Estimates, from a fitted model

Table. ML-estimated ion-clamped dielectric constant.
BaCu2SnO4: 4.27
Ba$_{2}$CoO$_{3}$: 4.14
As$_{2}$Sr: 11.0
Mg$_{1.2}$Cr$_{1.8}$O$_{4}$: 3.96
vanadium pentachloride (VCl$_{5}$): 4.31
RuBr7: 6.8
LaGdS3: 7.2
ClN$_{2}$SbSn: 6.4